Estimates, from a fitted model

# ML-estimated fundamental band gap [electron volts]; ML-estimated atomic volume Ω [Å³]; ML-estimated thermal conductivity k [W/(m K)]; ML-estimated Debye temperature [kelvins]; ML-estimated shear modulus [GPa]
Rb0.05Na1.95Te is 2.41 32.5 2.5 210 11.0
Ba2SnO0.05S3.95 is 2.56 28.7 0.9 200 15.4
Tl4SnSe3 is 0.35 28.8 0.51 130 15.5
AgZn2InTe3.4S0.6 is 1.28 28.7 1.0 200 19.3
Ca0.2Sr2.8P14 [P21/c] is 1.75 23.1 1.8 270 16.8
Zn0.1Mg0.9WO4 is 4.10 10.97 3.6 440 65
GdP2BO8 is 7.50 11.56 4.3 510 52
Tm0.8Y0.2Cu3Te3 is 0.31 23.1 1.0 210 24.7
Sr2YGa0.98Sc0.02Te5 is 1.15 32.7 0.73 190 17.0
Ca2F2O3Ti is 3.50 12.90 3.0 470 43.1
LaMg2InTe5 is 1.28 31.3 0.76 190 18.4
Cs2Rb2B10O17 is 6.25 13.50 2.4 350 22.6
KSrCl3 is 7.45 30.9 1.5 220 11.0
AgSb3F10 is 4.17 15.96 0.62 200 11.9
Ag2Ge3(SbS5)2 is 2.05 22.7 0.73 210 15.0
GdHSe2S7.76O0.24 [Pbca] is 2.24 23.2 1.2 200 9.5
CdHgTe2 is 0.38 33.8 1.3 140 14.3
Ba2CdHf2S7 is 2.03 25.0 0.8 250 30.3
ZnFe2S4 is 0.71 18.16 4.7 340 29.9
FNa3O10Rh6 is 1.53 10.73 6.1 410 59
In4GeTe3Se4O13 is 3.30 16.79 1.2 250 22.4
Zn5.43GaSn0.57O8 is 3.01 11.77 8 430 50
dysprosium ruthenate is 0.66 11.89 3.9 470 85
Na0.62Zn0.38Sn1.5Ga0.5N3 is 1.85 13.60 9 450 67